Surrogate-model predictions

| formula | space group | case | method | migration barrier [eV] |
|---|---|---|---|---|
| tetragonal zirconium oxide | - | Au interstitial migration, charge state +3 | surrogate HSE06 | 2.31 |
| zinc(II) selenide (ZnSe) | - | Al interstitial migration, charge state -1 | ML-predicted r2SCAN | 0.98 |
| YOF | R-3m | Fe migration by the interstitial mechanism, rhombohedral, charge +3 | ML-r2SCAN | 2.27 |
| α-quartz silicon dioxide | - | vacancy-assisted diffusion of substitutional As on O sites, charge state -1 | surrogate HSE06 | 4.83 |